{"compound": "Zn(10-10) contact to 1L-PdS2", "method": "ML-r2SCAN+rVV10", "unrelaxed separation energy per unit area [J m⁻²]": 0.44}
{"compound": "Fm-3m NaBr(110) on I41/amd TiO2(112)", "method": "ML-r2SCAN+rVV10 with HSE06 band edges", "valence band lineup (NaBr measured from TiO2) [eV]": 0.97}
{"compound": "TlCeAuSe3", "space_group": "Cmcm", "system": "Au on Ce's site, in the growth that favours it most", "method": "ML-r2SCAN+rVV10 with HSE06 band edges", "remark": "further charges may be stable", "defect formation enthalpy with the Fermi energy at midgap [eV]": 1.28}
{"compound": "interface of BaTiO3 with Y0.5La0.5ScO3 (substrate: SrTiO3(001))", "method": "an ML model of a dielectric-dependent hybrid+SOC", "remark": "this method failed a lab check", "conduction band lineup (La0.5Y0.5ScO3 measured from BaTiO3) [eV]": 2.92}
{"compound": "TlNaPb2Cl6", "space_group": "R3, rhombohedral", "method": "ML-r2SCAN+rVV10", "predicted band gap [eV]": 3.66}
{"compound": "interface of AlSb0.625P0.375 with Hg0.4375Zn0.1875Mg0.375Se (substrate: GaAs0.125Sb0.875(110))", "method": "ML-HSE06+SOC", "remark": "this method failed a lab check", "conduction band lineup (Hg0.4375Zn0.1875Mg0.375Se measured from AlP0.375Sb0.625) [eV]": -0.98}
{"compound": "Zr4P", "space_group": "Pm-3m, cubic", "method": "ML-DFT-r2SCAN", "predicted band gap [eV]": 0.00}
{"compound": "digallium triselenide", "space_group": "Cc, monoclinic", "system": "Y substituting for Ga", "method": "ML-DFT-HSE06", "remark": "further charges may be stable", "acceptor level (0/-1) above Ev [eV]": 2.02}